triclinic C$_{20}$H$_{16}$ClNO (P$\bar{1}$) by ML-r2SCAN+rVV10 shifted to the HSE06 gap -> refractive index n (λ = 589 nm) 1.95
monoclinic ScSbSe (P2$_1$/c) by ML-DFT (r2SCAN) -> largest intraband plasma frequency 3.11 eV
orthorhombic CuCsIn (Ima2) by ML-DFT (r2SCAN) -> compressional wave velocity 2.28 km/s
monoclinic K$_3$NaMo$_{14}$O$_{44}$ (C2/c) by ML-r2SCAN with spin–orbit coupling -> valence-band spin-splitting coefficient α 0.0000 eV Å